ML-r2SCAN+rVV10 gives ThI3F (space group #12) a hole mass of 1.17 m_e.